compound; functional; result
In0.5625Ga0.4375As/GaSb on In0.125Al0.875Sb(001); ML-HSE06 + SOC; predicted band gap Eg of GaSb 0.407 eV
interface of In0.4375Ga0.5625As0.6875P0.3125 with AlAs, (110) orientation, at the in-plane lattice constant of Ge; ML-HSE06 + SOC; predicted band gap Eg of AlAs 1.94 eV
interface of InxGa1−xAs (x = 0.75) with CdxMg1−xS (x = 0.75), (001) orientation, at the in-plane lattice constant of InP; ML-HSE06 + SOC; predicted band gap Eg of Cd0.75Mg0.25S 2.50 eV
interface of InxGa1−xAs (x = 0.6875) with AlAs1−xSbx (x = 0.5), (110) orientation, at the in-plane lattice constant of InP; ML-HSE06 + SOC; predicted band gap Eg of AlAs0.5Sb0.5 1.50 eV
interface of Ge with In0.1875Ga0.8125As0.6875Sb0.3125, (001) orientation, at the in-plane lattice constant of Si0.5625Ge0.4375; ML-HSE06 + SOC; predicted band gap Eg of In0.1875Ga0.8125As0.6875Sb0.3125 0.596 eV
interface of InxGa1−xAs (x = 0.8125) with AlxGa1−xAs (x = 0.5), (001) orientation, at the in-plane lattice constant of GaAs; ML-HSE06 + SOC; predicted band gap Eg of Al0.5Ga0.5As 1.96 eV
Zn0.8125Mg0.1875Te/Al0.3125Ga0.6875Sb on Al0.1875Ga0.8125Sb(001); ML-HSE06 + SOC; predicted band gap Eg of Al0.3125Ga0.6875Sb 0.98 eV
interface of InAs with In0.6875Ga0.3125As0.6875Sb0.3125, (001) orientation, at the in-plane lattice constant of In0.7Al0.3As; ML-HSE06 + SOC; predicted band gap Eg of In0.6875Ga0.3125As0.6875Sb0.3125 0.188 eV
interface of GaAs1−xPx (x = 0.5625) with In0.25Ga0.75As0.6875P0.3125, (110) orientation, at the in-plane lattice constant of GaAs; ML-HSE06 + SOC; predicted band gap Eg of In0.25Ga0.75As0.6875P0.3125 1.33 eV
interface of HgxMg1−xTe (x = 0.4375) with Hg0.6875Cd0.3125Se0.1875Te0.8125, (110) orientation, at the in-plane lattice constant of CdS0.1875Te0.8125; ML-HSE06 + SOC; predicted band gap Eg of Hg0.6875Cd0.3125Se0.1875Te0.8125 0.127 eV
Al0.125Ga0.875As0.625Sb0.375/In0.4375Al0.1875Ga0.375As0.9375Sb0.0625 on InP(001); ML-HSE06 + SOC; predicted band gap Eg of In0.4375Al0.1875Ga0.375As0.9375Sb0.0625 0.84 eV
Hg0.5625Mg0.4375Te/InSb on CdTe(001); ML-HSE06 + SOC; predicted band gap Eg of InSb 0.096 eV
interface of InxGa1−xAs (x = 0.8125) with InAs1−xPx (x = 0.125), (001) orientation, at the in-plane lattice constant of InP; ML-HSE06 + SOC; predicted band gap Eg of InAs0.875P0.125 0.460 eV
interface of In0.5625Al0.125Ga0.3125P with AlxGa1−xAs (x = 0.3125), (001) orientation, at the in-plane lattice constant of Al0.0625Ga0.9375As; ML-HSE06 + SOC; predicted band gap Eg of Al0.3125Ga0.6875As 1.72 eV
interface of In0.5625Ga0.4375As0.5P0.5 with In0.5Ga0.5As0.75P0.25, (001) orientation, at the in-plane lattice constant of InP; ML-HSE06 + SOC; predicted band gap Eg of In0.5Ga0.5As0.75P0.25 0.84 eV
interface of In0.1875Ga0.8125As0.6875Sb0.3125 with Al0.6875Ga0.3125As0.3125P0.6875, (001) orientation, at the in-plane lattice constant of GaAs; ML-HSE06 + SOC; predicted band gap Eg of Al0.6875Ga0.3125As0.3125P0.6875 1.84 eV
Si0.84375Ge0.15625/Si0.5Ge0.5 on Si(001); ML-HSE06 + SOC; predicted band gap Eg of Si0.5Ge0.5 0.77 eV
interface of HgSe1−xSx (x = 0.9375) with CdxMg1−xTe (x = 0.6875), (001) orientation, at the in-plane lattice constant of CdS0.375Te0.625; ML-HSE06 + SOC; predicted band gap Eg of Cd0.6875Mg0.3125Te 1.72 eV
interface of Hg0.25Cd0.5625Mg0.1875S with AlxGa1−xAs (x = 0.4375), (001) orientation, at the in-plane lattice constant of GaAs; ML-HSE06 + SOC; predicted band gap Eg of Al0.4375Ga0.5625As 1.95 eV
interface of CdTe with Zn0.125Cd0.875Se0.25Te0.75, (110) orientation, at the in-plane lattice constant of CdTe; ML-HSE06 + SOC; predicted band gap Eg of Zn0.125Cd0.875Se0.25Te0.75 0.97 eV
interface of HgxMg1−xTe (x = 0.4375) with CdTe, (001) orientation, at the in-plane lattice constant of CdTe; ML-HSE06 + SOC; predicted band gap Eg of CdTe 1.27 eV
interface of Hg0.125Mg0.875S0.1875Se0.5Te0.3125 with In0.875Ga0.125As0.1875P0.8125, (110) orientation, at the in-plane lattice constant of ZnTe; ML-HSE06 + SOC; predicted band gap Eg of In0.875Ga0.125As0.1875P0.8125 0.65 eV
interface of InP with Al0.5Ga0.5As0.5Sb0.5, (001) orientation, at the in-plane lattice constant of AlAs0.625P0.375; ML-HSE06 + SOC; predicted band gap Eg of Al0.5Ga0.5As0.5Sb0.5 1.03 eV
interface of InxAl1−xAs (x = 0.75) with AlAs1−xSbx (x = 0.25), (110) orientation, at the in-plane lattice constant of GaAs; ML-HSE06 + SOC; predicted band gap Eg of AlAs0.75Sb0.25 1.29 eV